Predictions of a model fitted to DFT for possibly hypothetical materials:

At the ML-r2SCAN with HSE06 band edges level, Sr_{K} in KOH (Pnma) (under the most favorable growth conditions for the defect) (remark: further charges may be stable) shows a formation energy (charge +1, Fermi level at VBM) of -2.9 eV. According to ML-r2SCAN with HSE06 band edges, V_{As} in Zn₂Ge₂AsP₃ (C2) (under the most favorable growth conditions for the defect) (remark: further charges may be stable) has a formation energy (charge +1, Fermi level at VBM) of 1.5 eV.